Machine-learning estimates, not calculations

* Co2Al9(001) deposited on Pt(100): ML-predicted r²SCAN+rVV10 work of separation 6.47 J/m²
* NdGa2(0001) deposited on Ba2MgWO6(111): ML-predicted r²SCAN+rVV10 (remark: this method failed a lab check: work of separation) work of separation 1.9 J/m²
* Fe(110) on CoSi2(111) (fluorite structure): ML-predicted r²SCAN+rVV10 (remark: this method has passed no lab check, and failed one on pairs that react) work of separation 3.84 J/m²
* hexagonal ZnS(0001)A deposited on cubic C(100): ML-predicted r²SCAN+rVV10 work of separation 2.62 J/m²